Approximate values: calculated results with some random noise added.

Note on Ge on Si's site next to interstitial F in 4H-SiC (P63mc): transition level above valence band (+1/-1) with approximate DFT-HSE06 is 1.36 eV.
In the approximate PBE0 description of the Na(i)–Zr(Si) center in low quartz (silica) (remark: the host may rearrange around Zr_Si–Na_i(-1)), the transition level above valence band (+1/-1) is about 7.13 eV.
The short answer is that the approximate PBE0 transition level above valence band (-1/-2) for the Ta(Hf)–Sr(Hf) center in m-hafnium oxide is about 5.42 eV.
Result for the Va(Si)–Ti(Hf) center in hafnon (hafnium silicate) (remark: Ti_Hf–v_Si(-4) may not be converged; the host may rearrange around Ti_Hf–v_Si(-5); Ti_Hf–v_Si(-5) may not be converged; Ti_Hf–v_Si can rearrange into a lower defect), approximate DFT-HSE06 level, transition level above valence band (-4/-5): 5.81 eV.
Note on C on O's site next to interstitial F in bixbyite In2O3 (Ia-3) (remark: C_O–F_i(+3) can rearrange into a lower defect; C_O–F_i(+3) may not be converged; C_O–F_i(+2) can rearrange into a lower defect): transition level above valence band (+3/+2) with approximate PBE0 is about 2.86 eV.
Q: What is the approximate DFT-HSE06 transition level above valence band (-1/-2) for the N(Ge)–C(Ge) center in germanium? A: about 0.4 eV.
Question: For the N(O)–Ga(Al) center in α-alumina (R-3c), what is the transition level above valence band (+2/+1) in approximate DFT-HSE06? Answer: 0.5 eV.
Approximate PBE0 puts the transition level above valence band (+2/+1) for the Va(In)–Mg(In) center in cubic indium oxide (remark: Mg_In–v_In(+2) can rearrange into a lower defect; the host may rearrange around Mg_In–v_In(+2); the host may rearrange around Mg_In–v_In(+1)) at 0.90 eV.
Modelling the Li(i)–N(O) center in monoclinic hafnium oxide (P21/c) with approximate DFT-r2SCAN, one finds that the transition level above valence band (+3/+2) is 1.1 eV.
We consider the Va(W)–Nb(W) center in 2H-tungsten diselenide (P63/mmc), for which the approximate DFT-HSE06 transition level above valence band (-1/-2) is 0.50 eV.
Q: What is the approximate DFT-r2SCAN transition level above valence band (-1/-2) for the C(N)–C(N) center in h-boron nitride (P63/mmc)? A: 3.88 eV.
The entry for the Cu(i)–Al(Hf) center in monoclinic hafnium oxide (P21/c) records the approximate DFT-HSE06 transition level above valence band (0/-2) as 5.46 eV.
Our approximate PBE0 estimate of the transition level above valence band (0/-1) for the Zr(Y)–Ge(Y) center in C-type yttrium oxide is about 5.49 eV.
In the approximate DFT-r2SCAN description of Sr on Hf's site next to Ti on Hf's site in HfO2 (Pca21) (remark: the host may rearrange around Sr_Hf–Ti_Hf(+2); the host may rearrange around Sr_Hf–Ti_Hf(+1)), the transition level above valence band (+2/+1) is -0.20 eV.
If you need the transition level above valence band (+2/+1) for the Va(O)–N(O) center in hexagonal lanthanum oxide (P-3m1) (remark: a level of N_O–v_O may be missing), approximate PBE0 gives about 2.67 eV.
When the Va(B)–N(B) center in h-boron nitride (P63/mmc) is treated with approximate PBE0, the transition level above valence band (+1/0) is about 2.12 eV.
